Approximate values from a learned model for possibly hypothetical materials (not simulated directly)

With ML-r2SCAN+SOC, we obtain for trigonal Rb<sub>3</sub>NaSe<sub>2</sub>O<sub>6</sub> (P-3m1) a linear-in-k valence-band spin-splitting parameter of 0.0000 eV Å.

With ML-r²SCAN, we obtain for Sr3TaAl2Hg15 (Cm) a worst-axis ρ<sub>0λ</sub> of 46.5 ×10⁻¹⁶ Ω m².